## Ca2MgN2 [P21/c, #14]
ML-r²SCAN results
bulk modulus K: 81 GPa

## SiO2/HfO2 (amorphous, oxide dipole layer with Ba/Po = 50/50, Ba + Po dose: 10.9×10¹⁴ atoms/cm²)
ML-r²SCAN results
remark: a learned potential made the glass; this method failed a lab check; the HfO2 is largely crystalline
V_t shift: -1.23 V

## glassy Al0.7Si0.21Ti0.09O1.65
an ML model of a learned potential results
density: 2.8 g/cc

## cubic perovskite-structured KTaO3(110) with a Zn(0001) overlayer
ML-r²SCAN+rVV10 with HSE06 band edges results
Φ_Bn: -0.5 eV

## Ca3SeS2O9 [Cm, #8]
ML-r²SCAN results
CBM effective mass: 3 mₑ

## LaRhZn4 (130) surface [Cmcm, #63]
ML-r²SCAN results
E_vac − E_F: 3.6 eV

## ZrNi on GaN(000-1)
ML-r²SCAN results
interfacial energy: -0.3 J/m2

## Fm-3m Na2O(111) on I-42d AgGaS2(110)
ML-r²SCAN+rVV10 results
remark: this method failed a lab check
work of separation per unit area: 0.5 J/m2

## V2NbHgB4 [P-6m2], (0001) surface
ML-r²SCAN results
surface energy: 1.0 J/m2

## AgBi4F13 [I-4, #82], substitutional platinum on the bismuth site
ML-r²SCAN with HSE06 band edges results
remark: further charges may be stable
E(-/0) - E_VBM: 2.3 eV

## MoTl/amorphous ZrO2 interface
ML-r²SCAN results
remark: a learned potential made the glass; this method failed a lab check
effective workfunction Φ_eff: 4.0 eV

## CaVF6 [P-1, #2]
ML-r²SCAN+U and HSE06 results
ε_∞: 2.2

## Cu2TiSn [P63/mmc]
ML-r²SCAN results
bulk modulus K: 129 GPa

## MoP on AlAs(001)
ML-r²SCAN with HSE06 band edges results
remark: this method failed a lab check
Φ_Bn: 0.9 eV

## P21/m PbTi3O7(001) on P63mc ZnO(11-20)
ML-r²SCAN+rVV10 with HSE06 band edges results
valence-band offset (PbTi3O7 minus ZnO): 0.4 eV

## BaAcScZrO6 (11-2) surface [C2/m, #12]
ML-r²SCAN results
E_vac − E_VBM: 5.7 eV

## LiVMoO6 [P1]
ML-r²SCANh results
ε_∞: 4.4

## amorphous Si45Sr33W22 oxide
ML-r²SCAN results
remark: a learned potential made the glass
static k value: 8

## ScFe2Ge [I4/mmm, #139]
ML-r²SCAN+rVV10 results
enthalpy of formation: -0.1 eV atom⁻¹

## I4/mmm In(001) on P42/mmc PtS(101)
ML-r²SCAN+rVV10 results
remark: this method failed a lab check
work of separation per unit area: 1.4 J/m2

## LiMg5Zn2Co10 [F-43m, #216]
ML-r²SCAN results
enthalpy of formation: 0.1 eV atom⁻¹

## CdZnO2 [P3121, #152], substitutional aluminum on the zinc site, in the growth that favours it most
ML-r²SCAN with HSE06 band edges results
remark: further charges may be stable
formation energy with the Fermi level at midgap: -1.3 eV

## Ag2Al2TeSe3 [C2, #5], silver monovacancy
ML-r²SCAN+rVV10 with HSE06 band edges results
remark: further charges may be stable
E(-/0) - E_VBM: 0.1 eV

## CaZrPt2 [P4/mmm]
ML-r²SCAN results
electrical resistivity at 300 K: 16 μΩ·cm